ML estimates for possibly hypothetical materials (not simulated directly).

Compound, Symmetry, Functional, E_form (SOC) [eV/atom]
SrCa2Si, P6222, ML-r2SCAN, -0.31